Calculated results with some random noise added

compound  space group  system  functional  remark  result
HfZrO4  Pc  nearest-neighbour configuration of a single Ga atom replacing Hf and Sr substituting for Hf, an ordered alloy  approximate HSE06  the host may rearrange around Ga_Hf–Sr_Hf(-1)  binding energy of the complex formed via Ga_Hf(-1) + Sr_Hf(0) → Ga_Hf–Sr_Hf(-1) 1.49 eV
YOF  -  In on the Y site paired with a Y vacancy, q = -3, rhombohedral  approximate HSE06  -  diffusion barrier (within the (0 0 1) plane) 3.32 eV
cubic Sc2O3  Ia-3  Al on Sc's site next to Mg on Sc's site  approximate HSE06  -  binding energy (positive if they attract) (Al_Sc(0) + Mg_Sc(0) → Al_Sc–Mg_Sc(0)) -0.03 eV
α-Al2O3  -  complex of Hf replacing an Al atom and Y replacing an Al atom  approximate HSE06  some electrons of Hf_Al–Y_Al(-2) may be the host's own  -1/-2 thermodynamic level below the CBM 0.71 eV
monoclinic HfO2  P21/c  nearest-neighbor pair of sulfur on the oxygen site and a fluorine atom occupying an oxygen site  approximate HSE06  a level of F_O–S_O may be missing  neutral-state association energy 0.35 eV
MgO  Fm-3m  H interstitial beside substitutional Al on the Mg sublattice  approximate HSE06  -  neutral-state association energy 3.03 eV
wurtzite AlN  P63mc  C on N's site next to S on N's site  approximate HSE06  -  binding energy in the neutral charge state 4.43 eV
beta-Si3N4  P63/m  P on Si's site next to a vacancy of Si  approximate HSE06  the host may rearrange around P_Si–v_Si(-2); P_Si–v_Si can rearrange into a lower defect  -2/-3 level, VBM-referenced 3.11 eV
monoclinic ZrO2  P21/c  substitutional La on the Zr sublattice next to a La atom occupying a Zr site  approximate HSE06  the host may rearrange around La_Zr–La_Zr(0)  binding energy (positive if they attract) (La_Zr(0) + La_Zr(0) → La_Zr–La_Zr(0)) 0.74 eV
C  Fd-3m  Al on C's site next to Sn on C's site  approximate HSE06  -  binding energy, neutral complex from neutral partners 1.28 eV
3C-SiC  -  nearest-neighbor pair of B on the Si site and B at a Si site  approximate HSE06  -  defect-pair binding energy for B_Si(0) + B_Si(0) → B_Si–B_Si(0) 0.9 eV
α-quartz GeO2  -  interstitial H next to Al at a site normally held by Ge  approximate HSE06  -  binding energy of the complex formed via Al_Ge(-1) + H_i(+1) → Al_Ge–H_i(0) 0.7 eV
h-BN  P63/mmc  Mg atom occupying a B site beside a C atom occupying a N site  approximate HSE06  C_N–Mg_B(-2) has rearranged away from the named sites  binding energy when E_F lies at mid-gap 0.41 eV
orthorhombic Si2N2O  -  complex of an Al_Si substitution and a V_O vacancy  approximate HSE06  -  fixed-charge binding energy for Al_Si(-1) + v_O(+2) → Al_Si–v_O(+1) 2.08 eV
In2O3  Ia-3  Li on interstitial sites in the +1 charge state, bixbyite  approximate HSE06  -  long-range migration barrier (in all three dimensions) 0.31 eV
β-Ga2O3  -  one Ge atom in place of a host Ga atom as a nearest neighbour of Mg occupying one Ga site  approximate HSE06  -  fixed-charge binding energy for Ge_Ga(+1) + Mg_Ga(0) → Ge_Ga–Mg_Ga(+1) 0.03 eV
A-type La2O3  -  Al on La's site next to a vacancy of O  approximate HSE06  -  binding energy for Al_La(0) + v_O(+1) → Al_La–v_O(+1) 0.74 eV
bulk 2H-MoS2  -  Cl_S-F_S pair  approximate HSE06  -  +1/0 level, VBM-referenced 0.4 eV
hexagonal GaN  -  1NN complex of the Ga vacancy with In substituting for Ga  approximate HSE06  In_Ga–v_Ga(+1) can rearrange into a lower defect; In_Ga–v_Ga can rearrange into a lower defect  ε(+1/0) − E_V 0.75 eV
zinc-blende CdTe  F-43m  Na on the Cd site paired with a Na atom occupying a Cd site  approximate HSE06  a lower state of Na_Cd–Na_Cd(0) may be missing  binding energy (positive if they attract) (between neutral defects) 0.92 eV
Mo  -  substitutional Ti on the Mo sublattice diffusing with a Mo vacancy, bcc  approximate r2SCAN  -  energy barrier for diffusion (excluding formation) (in all three dimensions) 2.08 eV
InGaAs2  P-4m2  Ni migration by the interstitial mechanism, ordered zinc-blende, charge 0  approximate r2SCAN  -  kinetic barrier to long-range diffusion (in all three dimensions) 0.5 eV
InGaZnO4  P2/m  F-on-O substitution immediately neighbouring W on the In sublattice, an ordered alloy  approximate HSE06  -  binding energy (positive if they attract) (between neutral defects) -0.13 eV
fcc Rh  -  Si on Rh moving with a neighbouring V_Rh  approximate r2SCAN  -  migration barrier (in all three dimensions) 0.94 eV